Surrogate-model predictions

Cmce Ga(001) on P-3m1 Sm2O2S(01-11)
functional: ML-estimated r²SCAN+rVV10
remark: this method failed a lab check: work of separation
interfacial work of separation: 0.71 J/m^2

GaF3(01-12) [R-3c] with a V2C(110) [Pbcn] overlayer
functional: ML-estimated r²SCAN+rVV10
remark: this method failed a lab check: work of separation
interfacial work of separation: 2.59 J/m^2

FeP2(010) [Pnnm] with a Pd3Sn(111) [Pm-3m] overlayer
functional: ML-estimated r²SCAN+rVV10
remark: this method failed a lab check: work of separation
interfacial work of separation: 2.73 J/m^2

SrF2(111) [Fm-3m] with an Ag(110) [Fm-3m] overlayer
functional: ML-estimated r²SCAN+rVV10
remark: this method failed a lab check: work of separation
interfacial work of separation: 0.43 J/m^2

TaN-terminated TaN(0001) (ε-TaN structure) covered by Mg(0001)
functional: ML-estimated r²SCAN+rVV10
remark: this method has passed no lab check, and failed one on pairs that react
interfacial work of separation: 2.8 J/m^2

Ho(0001) [P63/mmc] with a TiB2(0001) [P6/mmm] overlayer
functional: ML-estimated r²SCAN+rVV10
interfacial work of separation: 4.65 J/m^2

Rh(100) [Fm-3m] with a Ta5Si3(110) [I4/mcm] overlayer
functional: ML-estimated r²SCAN+rVV10
interfacial work of separation: 5.67 J/m^2

Au(111) on Ti-ended Ti2AlC(0001) (211 MAX structure)
functional: ML-estimated r²SCAN+rVV10
remark: this method has passed no lab check, and failed one on pairs that react
interfacial work of separation: 4.29 J/m^2